Estimated by a model fitted to DFT

The $\mathrm{Ge_{Si}}$–$\mathrm{P_{Si}}$ complex in Si-I was studied in estimated DFT-HSE06, where its E$_{bind}$ for neutral pair from neutral constituents (energy cost of separating the pair) equals -0.01 eV.
Within ML-estimated DFT-HSE06, the $\mathrm{Cu_{Si}}$–$\mathrm{O_{C}}$ complex in 4H-SiC (P6$_3$mc, #186) (remark: shallow levels aren't counted) is found to have a (0/+) charge transition level above the VBM of 0.35 eV.